Learned estimates of DFT results for possibly hypothetical materials.

ML-r2SCAN predicts that CaCu3 [Pm-3m] has a vibrational free energy F_vib at T = 200 K of -1.4 meV atom⁻¹.

ML-r2SCAN gives Ca9MgZnAg3Pd4 [Pmm2] an interband ε2 at 2 eV of 7.5.

ML-r2SCAN gives EuIrSb [Pnma] a universal elastic anisotropy index of 0.35.

ML-r2SCAN gives WLa3B4 [Pm] a DOS at EF of 0.533 per eV per atom.